Machine-learning estimates for real and hypothetical materials

* W in Pt at 550 K: ML-r2SCAN free energy of segregation to grain boundaries -0.04 eV
* Ti(Mo) alloy at 400 K: ML-r2SCAN free energy of segregation to grain boundaries -0.39 eV
* Ti host with K solute at T = 550 K: ML-r2SCAN free energy of segregation to grain boundaries -0.53 eV
* Cu(Rh) alloy at 850 K: ML-r2SCAN free energy of segregation to grain boundaries -0.13 eV
* Au(Ti) alloy at 550 K: ML-r2SCAN free energy of segregation to grain boundaries -0.14 eV
* Nb in Ru at 450 K: ML-r2SCAN free energy of segregation to grain boundaries -0.33 eV
* Cu(I) alloy at 850 K: ML-r2SCAN free energy of segregation to grain boundaries -1.26 eV
* Br solute in hcp Co at 700 K: ML-r2SCAN free energy of segregation to grain boundaries -1.10 eV